# room-temperature ML-estimated enthalpy of formation from the elements for Cs₂BeF₄ (R-3)
value = '-3.3 eV/atom'
# room-temperature ML-estimated enthalpy of formation from the elements for RbSbO₃
value = '-1.9 eV/atom'
# room-temperature ML-estimated enthalpy of formation from the elements for RbZn
value = '-0.01 eV/atom'
# room-temperature ML-estimated enthalpy of formation from the elements for KIF₄
value = '-2.0 eV/atom'